a-SnAsS (atomic ratio Sn:As:S = 15:8:77)
functional: ML-r2SCAN+rVV10
remark: a learned potential made the glass
elastic modulus (E): 16.2 GPa

BL NbO2Br
functional: ML-r2SCAN+rVV10
remark: this method failed a lab check
work of adhesion: 0.251 J/m^2

film of RuAl(110) on wurtzite-type BeO(10−10)
functional: ML-r2SCAN+rVV10 with HSE06 band edges
barrier height ΦBn: 5.29 eV

Ir8TaSe18 (space group R-3m)
functional: ML-r2SCAN+rVV10
estimated energy gap: 0.00 eV

Ga5O6N (space group P63mc)
functional: ML-evGW0
estimated energy gap: 4.55 eV

Pnma SrHfO3(010)/Fdd2 PtF4(010)
functional: ML-r2SCAN+rVV10 with HSE06 band edges
VBO (SrHfO3 relative to PtF4): 0.74 eV

Nb3Pt on InAs(001)
functional: ML-r2SCAN with HSE06 band edges
remark: this method failed a lab check
barrier height ΦBn: -0.34 eV

PbZr0.25Hf0.75O3/BaHf0.75Ti0.25O3 on LaScO3(001)
functional: an ML model of a dielectric-dependent hybrid+SOC
remark: this method failed a lab check
VBO (PbZr0.25Hf0.75O3 relative to BaHf0.75Ti0.25O3): 1.01 eV

monolayer TiS3 contacted by ZrSiTe
functional: ML-r2SCAN+rVV10 with HSE06 band edges
remark: this method failed a lab check
barrier height ΦBn: 0.37 eV

Cs2ZrSc3N2O3 (space group P21/m)
functional: ML-DFT-HSE06
estimated energy gap: 0.00 eV

Ni5Pd2Sc2O12 (space group C2)
functional: ML-r2SCAN+U
effective mass (holes): 3.5 m0

K3Rb3Cd3I8Br4 (space group P-1)
functional: ML-r2SCAN+rVV10
electron effective mass m*: 0.43 m0